Estimates, from a fitted model

# ML-estimated c-axis length [angstroms]; ML-estimated incompressibility [gigapascals]
MgHg2ZnSe4 (I-4) = 11.17 51
Bi0.03Sb1.97Te3 (No. 166) = 34.56 36
Ba1 Ce1 F1 Se1 (No. 129) = 12.30 53
Ga1 Ni3 S1 (No. 194) = 9.36 140
CaYbSi4N7 (P63mc) = 9.00 180
B2 C1 Lu1 (No. 166) = 11.52 180
Cd2 O9 Sb2 Zn2 (No. 158) = 9.84 150
Ag1 Er1 O2 (No. 166) = 19.48 120